Machine-learning estimates, not calculations

ML-r2SCAN+rVV10 gives Fd-3m Pd13Te3(100) on Pm-3n V3Si(100) a work of separation of 4.5 J/m². ML-r2SCAN+rVV10 predicts that an Er(0001)/Ba2OTe(001) junction (remark: this method failed a lab check: work of separation) has a work of separation of 0.7 J/m². ML-r2SCAN+rVV10 gives Fm-3m Au(100) on P-3m1 Sc2C(01-11) a work of separation of 2.9 J/m². ML-r2SCAN+rVV10 predicts that a cubic CdS(110)/LaOF(001) junction has a work of separation of 0.8 J/m². ML-r2SCAN+rVV10 gives P42/mnm GeO2(110) on Ima2 Ba2In2O5(100) a work of separation of 2.2 J/m². ML-r2SCAN+rVV10 gives a Cu15Si4(100)/NdPdBi(100) junction (remark: this method failed a lab check: work of separation) a work of separation of 2.1 J/m². ML-r2SCAN+rVV10 predicts that a Mo(110)/CaNb2O4(010) junction (remark: this method failed a lab check: work of separation) has a work of separation of 1.4 J/m². ML-r2SCAN+rVV10 gives an Ag(111)/SrO2(001) junction (remark: this method failed a lab check: work of separation) a work of separation of 0.8 J/m². ML-r2SCAN+rVV10 gives a Ni2In3(0001)/SrCaGe(100) junction (remark: this method failed a lab check: work of separation) a work of separation of 1.5 J/m². ML-r2SCAN+rVV10 predicts that a fcc Co(111)/Li3As(10-11) junction (remark: this method failed a lab check: work of separation) has a work of separation of 1.6 J/m². ML-r2SCAN+rVV10 gives a Ba5Nb4O15(0001)/Ba5Ta4O15(0001) junction a work of separation of 1.7 J/m². ML-r2SCAN+rVV10 gives Y(0001) on top of X2 oxyorthosilicate-structured Y2SiO5(001) (remark: this method failed a lab check: a work of adhesion's change between two substrates) a work of separation of 1.5 J/m².